compound	symmetry	system	method	remark	result
stack with a mixed oxide of gadolinium (50%) and ytterbium (50%) between amorphous SiO<sub>2</sub> and amorphous HfO<sub>2</sub>	-	-	ML-r²SCAN	a learned potential made the glass; this method failed a lab check; the HfO2 is largely crystalline	threshold shift -0.374 V
HfVMo(105)	Imma	-	ML-r²SCAN	-	work function 3.76 eV
Cs<sub>2</sub>Ca<sub>2</sub>PSb	Pc	-	ML-r2SCAN+rVV10	-	hole mass 3.8 m_e
Al5O7(OH)	P63mc	(0001) surface, from the bulk band edges	ML-r²SCAN	-	ionization energy 5.85 eV
Ta4CoC2	P-3m1	C and Co on each other's sites, charge: 0	ML-r²SCAN	-	energy to exchange two nearby atoms 4.18 eV
Pb(001)/HfC(110)	-	-	ML-r2SCAN+rVV10	this method failed a lab check	work of separation 2.21 J/m²
InP/MgS0.3125Se0.4375Te0.25 on In0.375Al0.625As(001)	-	-	ML-HSE06 + SOC	this method failed a lab check	hole barrier from the first layer into the second 0.66 eV
BaBS<sub>3</sub>	P1	-	ML-r²SCAN	-	estimated band gap 2.15 eV
a-SiO<sub>2</sub>–GeO<sub>2</sub>–B<sub>2</sub>O<sub>3</sub>–In<sub>2</sub>O<sub>3</sub> (74.3 mol% SiO<sub>2</sub>, 16.4 mol% GeO<sub>2</sub>, 5.5 mol% B<sub>2</sub>O<sub>3</sub>, 3.8 mol% In<sub>2</sub>O<sub>3</sub>)	-	-	ML-r2SCAN with HSE06's shift	a learned potential made the glass; this method failed a lab check	estimated Tauc gap 5.64 eV
SrYHfInAgF<sub>12</sub>(203)	P4/nmm	from the bulk band edges	ML-HSE06	-	ionization energy 6.60 eV
LaTiO<sub>3</sub> (lanthanum titanium trioxide)	R-3	-	ML-r2SCAN+U and HSE06	-	static dielectric constant 24.4
monolayer PtS<sub>2</sub> contacted by RhTe<sub>2</sub>	-	-	ML-r2SCAN+rVV10	-	unrelaxed work of separation 0.34 J/m²
Pr<sub>2</sub>Cr<sub>2</sub>O<sub>7</sub>	Fd-3m	-	ML-r2SCANh	-	static dielectric constant 46.2
P<sub>7</sub>H<sub>6</sub>N<sub>4</sub>S	P-1	-	ML-r2SCAN+rVV10	-	mean electron effective mass 1.69 m_e
AlAs0.0625P0.9375/Al0.1875Ga0.8125As0.1875P0.8125 on GaAs(001)	-	-	ML-HSE06 + SOC	this method failed a lab check	hole barrier from the first layer into the second -0.54 eV
RbH<sub>2</sub>AsO<sub>4</sub>	Fdd2	-	ML-r²SCAN	-	shear modulus 12.5 GPa
Sr<sub>2</sub>NiRhO<sub>6</sub>	I4/m	-	ML-r2SCAN+U	-	hole mass 3.4 m_e
Ta<sub>12</sub>MnGa<sub>3</sub>P<sub>8</sub>	I4/m	-	ML-r2SCAN, from the Fermi surface	-	mean plasma frequency 2.29 eV
Cs<sub>7</sub>SrAl<sub>8</sub>O<sub>15</sub>N(010)	P-1	-	ML-r²SCAN	-	surface energy 0.56 J/m2
Sr<sub>3</sub>Sb<sub>2</sub>O	Pbam	-	ML-r2SCAN+rVV10	-	shear modulus 25.8 GPa
Ni(001) on LiYF4(112) (scheelite structure)	-	-	ML-r2SCAN+rVV10 with HSE06 band edges	-	electron barrier 4.06 eV
KNbO3/Ba0.5Pb0.5TiO3 on SrTiO3(001)	-	-	an ML model of a dielectric-dependent hybrid + SOC	this method failed a lab check	hole barrier from the first layer into the second -1.03 eV
La<sub>2</sub>Te<sub>3</sub> (dilanthanum tritelluride)	Fdd2	-	ML-r2SCAN+rVV10	-	shear modulus 19.5 GPa
amorphous Si78Zr17Mo5 oxide	-	-	ML-r2SCAN+rVV10	a learned potential made the glass	Young's modulus 65 GPa
amorphous SnO<sub>2</sub>/In<sub>2</sub>O<sub>3</sub>-doped ZnO (7.3 mol% SnO<sub>2</sub> and 4.7 mol% In<sub>2</sub>O<sub>3</sub>)	-	-	ML-r2SCAN+rVV10	a learned potential made the glass	Young's modulus 97 GPa
amorphous Ta<sub>62</sub>P<sub>38</sub> alloy	-	-	ML-r²SCAN	a learned potential made the glass	density 12.78 g/cm³
β-Al<sub>0.25</sub>In<sub>0.5</sub>Ga<sub>1.25</sub>O<sub>3</sub>/β-(Al<sub>x</sub>Ga<sub>1−x</sub>)<sub>2</sub>O<sub>3</sub> (x = 0.625), coherently strained to (001)-oriented β-Al<sub>0.75</sub>In<sub>0.5</sub>Ga<sub>0.75</sub>O<sub>3</sub>	-	-	an ML model of a dielectric-dependent hybrid + SOC	this method failed a lab check	hole barrier from the first layer into the second 0.31 eV
Pd<sub>5</sub>CuAu<sub>3</sub>Sn	C2/m	-	ML-r²SCAN	-	shear modulus 40.6 GPa
HfSiO<sub>4</sub> with a MgNb overlayer	-	-	ML-r²SCAN	a learned potential made the glass; this method failed a lab check	effective work function 3.70 eV
monolayer GaTe contacted by Mg(10-10)	-	-	ML-r2SCAN+rVV10 with HSE06 band edges	this method failed a lab check	electron barrier 0.38 eV
CsPaTeO<sub>6</sub>	Imma	-	ML-r²SCAN	-	hole mass 2.07 m_e
a-TiO<sub>2</sub>–SiO<sub>2</sub>–Al<sub>2</sub>O<sub>3</sub> (56.5 mol% TiO<sub>2</sub>, 30.5 mol% SiO<sub>2</sub>, 13 mol% Al<sub>2</sub>O<sub>3</sub>)	-	-	ML-r2SCAN+rVV10	a learned potential made the glass	formation energy -3.16 eV/atom